README: all listed values are machine-learned estimates of what the stated method would give and should not be cited as calculations or measurements. Some random noise has been added.

For Ag on Ga's site next to interstitial N in β-Ga2O3 (C2/m), ML-predicted HSE06 gives the binding energy (positive if they attract) (between neutral defects) as 1.8 eV.
ML-predicted r²SCAN separation energy per unit area (after relaxation, impurity kept on the side that minimizes the energy) for Mg(0001)/V-terminated V3Si(001) with 7.3 atoms/nm² of Al between film and substrate (remark: not checked against measurements): 1.8 J m-2.
ML-predicted HSE06 | interstitial Hf next to interstitial Pt in α-quartz SiO2 (P3221) | pair binding energy for neutral defects (energy cost of separating the pair) | 4.2 eV
Estimated interface segregation energy (referenced to the dopant inside the semiconductor, negative if the best interface site attracts it) for interstitial W at the junction of Ag and Ge(001) (remark: an idealized interface) (ML-predicted r²SCAN): -1.7 eV.
The ML-predicted r2SCAN+rVV10 interfacial work of separation for a layer of Ti(0001) on a substrate of AlF3(10-10) with a sheet density of 6.7e14 H atoms per cm² sandwiched between them (remark: this method failed a lab check: a work of adhesion's change between two substrates) is about 1.4 J m-2.
We consider zinc-site cobalt neighboring tellurium-site carbon ($\mathrm{Co_{Zn}}$–$\mathrm{C_{Te}}$) in ZnTe, for which the ML-predicted HSE06 complex binding energy for neutral pair from neutral constituents (positive = bound) is 1.9 eV.
ML-predicted r²SCAN | a substitutional Zn atom at the interface between AuCu and Ge(110) (remark: an idealized interface) | best-site segregation energy (interface minus semiconductor interior) | -1.2 eV
According to ML-predicted r2SCAN+rVV10, the relaxed work of separation for an interface holding a sheet density of 1.4e14 O atoms per cm² between Ni(001) and bixbyite-structured In2O3(110) (remark: this method failed a lab check: a work of adhesion's change between two substrates) equals 2.0 J m-2.
Within the ML-predicted r²SCAN approximation, the segregation energy per atom (most stable interface position minus a position inside the semiconductor) for a single S atom replacing Si at the BaSi6/Si(001) interface (remark: an idealized interface) takes the value -3.1 eV.
Method: ML-predicted r²SCAN; property: minimum segregation energy (interface minus semiconductor interior, at the most favourable site); structure: Mg at a site normally held by Ge at the boundary between Ge(001) and a film of PtAl2 (remark: an idealized interface); value: -1.86 eV.
Within the ML-predicted r²SCAN approximation, the dopant segregation energy (positive if the dopant prefers the semiconductor interior to every interface site) for the Ge-on-Si substitution at an interface site in the K/Si(001) stack (remark: an idealized interface) takes the value -0.2 eV.
Within the ML-predicted HSE06 approximation, the interstitial binding energy (relative to the existing neutral cluster and a distant neutral interstitial, positive if bound) for Si containing interstitial Au attached to the S4V cluster takes the value 1.8 eV.
